Surrogate-model predictions

We ran ML-predicted HSE06 on substitutional Sn on the Zr site directly beside Hf on the Zr sublattice in monoclinic ZrO2 (remark: shallow levels aren't counted) and found that its (0/-2) level measured from the valence band maximum is 4.18 eV.

We ran estimated HSE06 on the Nb_Hf substitutional defect with substitutional C on the Si site as its nearest neighbour in hafnon (HfSiO4) (remark: shallow levels aren't counted) and found that its -1/-2 charge-state transition energy above the VBM is 5.92 eV.

We ran estimated HSE06 on a S vacancy beside In replacing a W atom in 2H-WS2 (P63/mmc) (remark: shallow levels aren't counted) and found that its -1/-2 thermodynamic level (from VBM) is 0.53 eV.

We ran ML-predicted HSE06 on C in place of one Mg atom paired with P in place of one O atom in periclase (MgO) (remark: shallow levels aren't counted) and found that its energy of the +5/+3 transition below the conduction band bottom is 5.46 eV.

We ran estimated HSE06 on the Ta-on-W substitution and one Ta atom in place of a host W atom on neighbouring sites in bulk 2H-WSe2 and found that its neutral binding energy is -0.15 eV.

When Al replacing a Si atom paired with a Re atom occupying a Si site in α-quartz SiO2 is calculated with surrogate HSE06 (remark: shallow levels aren't counted), the transition level above valence band (-1/-2) is 7.26 eV.

We ran estimated HSE06 on Mg on the Si sublattice next to the B_Si substitutional defect in 4H-SiC and found that its neutral-state association energy is 0.89 eV.

When Fe on the Al site beside Cl substituting for N in wurtzite AlN (P63mc) is calculated with estimated HSE06 (remark: shallow levels aren't counted), the transition level above valence band (0/-1) is 5.27 eV.

When the first-neighbour pair formed by Na occupying one Hf site and I on the O sublattice in baddeleyite-type HfO2 is calculated with ML-estimated HSE06, the binding energy (positive if they attract) (I_O(+1) + Na_Hf(-1) → I_O–Na_Hf(0)) is 3.13 eV.

We ran ML-predicted HSE06 on the nearest-neighbour pair of a single Se atom replacing O and a single Sc vacancy in cubic Sc2O3 (Ia-3) and found that its E_B (neutral) is 4.34 eV.

We ran ML-predicted HSE06 on one Te atom in place of a host Ge atom directly beside the O interstitial in germanium and found that its binding energy (attraction positive) for Te_Ge(+2) + O_i(0) → Te_Ge–O_i(+2) is 0.11 eV.

We ran ML-predicted HSE06 on B on the Al site next to Hf on the Al site in theta-Al2O3 (remark: shallow levels aren't counted) and found that its thermodynamic +1/0 level above the valence band is 5.41 eV.

We ran surrogate HSE06 on the V_B-Li_i complex in zinc-blende BAs and found that its binding energy for v_B(-2) + Li_i(+1) → v_B–Li_i(-1) is 2.08 eV.

When the Cl_S-Y_Mo pair in molybdenite (MoS2) (P63/mmc) is calculated with ML-estimated HSE06, the binding energy (positive if they attract) (between neutral defects) is 1.9 eV.

When a Ge_Ga substitution paired with an extra, interstitial Co atom in wurtzite GaN (P63mc) is calculated with ML-HSE06, the fixed-charge binding energy (q = +2) is -0.54 eV.

We ran ML-HSE06 on the Hf_Y-La_Y complex in cubic Y2O3 (Ia-3) and found that its charge-neutral pair binding energy is 0.16 eV.